Learned estimates of DFT results (not first-principles results):

We ran ML-DFT (r2SCAN) on Nb2Zn3Ni4C (P4mm) (remark: without LO-TO splitting) and found that its top optical phonon is 641 cm⁻¹.
We ran ML-r2SCAN+rVV10 on KTlPuCl6 (P-31c) and found that its mean electron mass is 31 electron masses.
When CsGaSe2 (C2/c) is calculated with ML-r2SCAN+rVV10, the hole mass is 1.78 m_e.
We ran ML-r2SCAN+rVV10 on Cs3NbTe4 (Pnma) and found that its mean electron mass is 1.89 electron masses.
We ran ML-DFT (r2SCAN) on K2Pt8Ge (Amm2) and found that its shear modulus is 54 GPa.
When glassy Mg0.7P0.22Ti0.08O1.41 is calculated with ML-r2SCAN+rVV10 (remark: a learned potential made the glass), the formation energy is -2.93 eV/atom.
When tetragonal Nb5Te4 (110)/SiO2 (100) (P4_12_12) is calculated with ML-r2SCAN+rVV10 (remark: this method failed a lab check), the work of separation is 1.40 J/m².
We ran ML-DFT (r2SCAN) on AcAsO4 (P2_1/c) and found that its static permittivity is 12.3.
When amorphous Ti70Al21Ba9 oxide is calculated with ML-r2SCAN+rVV10 (remark: a learned potential made the glass), the density is 3.98 g/cm³.
When F on O's site in AcTa3O9 (Pnma) (in the growth that favours it most) is calculated with ML-r2SCAN with HSE06 band edges (remark: further charges may be stable), the formation energy with Fermi level in mid gap is -1.47 eV.
When the (10-12) surface of GdIr2O6 (P-31m) is calculated with ML-RPBE, the adsorption energy of O by RPBE is 1.51 eV.
We ran ML-r2SCAN with HSE06 band edges on a ScGa2/Si (001) stack, with interfacial Hf (remark: this method failed a lab check) and found that its electron barrier is 0.15 eV.
When KYHgSe3 (Cmcm) is calculated with ML-r2SCAN+rVV10, the shear modulus is 16.4 GPa.
When Ta3Fe3N(331) (Fd-3m) is calculated with ML-DFT (r2SCAN), the surface energy is 2.93 J/m².
When Ba3Sb2O6(001) (C2/m) is calculated with ML-DFT (r2SCAN), the ionization potential is 3.46 eV.
When CuZn (110) bonded to Ta2O5 (111) is calculated with ML-r2SCAN+rVV10 with HSE06 band edges, the electron barrier is 0.98 eV.
We ran ML-r2SCAN+rVV10 with HSE06 band edges on substitutional In on the Zn site (InZn) in ordered Mg0.5Zn0.5Se (P3m1) (growth conditions giving the lowest defect formation energy) (remark: further charges may be stable) and found that its formation energy with Fermi level in mid gap is -0.07 eV.
We ran ML-r2SCAN+U on Pu9Tl3Ge4O40 (P-4m2) (300 K) and found that its isotopically pure lattice thermal conductivity is 1.53 W/(m K).
We ran ML-r2SCAN+rVV10 on the (100) surface of Y5Bi4Se (I4/m) and found that its work function is 3.52 eV.
When Sc3AgIn4 (I-4m2) is calculated with ML-DFT (r2SCAN), the predicted band gap is 0.00 eV.
When rhombohedral CuInO2 (01-12) covered by cubic YB12 (100) is calculated with ML-r2SCAN+rVV10 with HSE06 band edges (remark: this method failed a lab check), the electron barrier is 0.29 eV.
We ran ML-DFT (r2SCAN) on Y3Ga4Ge (I4/mcm) and found that its predicted band gap is 0.00 eV.
When K4SnBr6 (R-3c) is calculated with ML-r2SCAN+rVV10, the hole mass is 3.5 m_e.
When NaTl(SO4)2(001) (C2/m) is calculated with ML-DFT (r2SCAN), the ionization potential is 6.74 eV.
When Sc2Pa2Be2Ge5O20 (I-4m2) is calculated with ML-r2SCAN+U+rVV10, the shear modulus is 76 GPa.
When Gd vacancy hopping in GdVO4 (gadolinium vanadate) (I4_1/amd) (ion charge: 3, path: the easiest) is calculated with ML-HSE06 on a learned potential's paths, the migration barrier is 2.38 eV.
We ran ML-r2SCAN with HSE06 band edges on substitutional F on the O site (FO) in Ti15GeO32 (P-4m2) (growth conditions giving the lowest defect formation energy) (remark: further charges may be stable) and found that its formation energy with Fermi level in mid gap is -1.10 eV.
When BaSr3Zr4O12 (Pm) is calculated with ML-DFT (r2SCAN), the static permittivity is 39.9.
We ran ML-r2SCAN+rVV10 on CaYAgSe3 (Cmcm) and found that its mean lattice thermal conductivity with one isotope of each element at 300 K by the Boltzmann equation in r2SCAN is 1.19 W/(m K).
When glassy Si0.51Y0.49O1.75 is calculated with ML-hybrid DFT (HSE06) (remark: a learned potential made the glass), the predicted gap with tail states is 5.70 eV.
We ran ML-r2SCAN+rVV10 on amorphous Sn43S32Te25 (remark: a learned potential made the glass) and found that its Young's modulus is 24.8 GPa.
When tetragonal CdZnTe2 (112) [zincblende (110)]/L10 MnPt (110) is calculated with ML-r2SCAN+rVV10 (remark: this method failed a lab check), the work of separation is 1.65 J/m².